* anti-bixbyite Mg3P2(110)/cubic Ba2MgWO6(110) heterointerface: ML-r2SCAN+rVV10 with HSE06 band edges valence band discontinuity ΔEv (positive if higher in Mg3P2) 2.7 eV
* Fm-3m PbF2(111) on Pnma BaI2(001): ML-r2SCAN+rVV10 with HSE06 band edges valence band discontinuity ΔEv (positive if higher in PbF2) -1.9 eV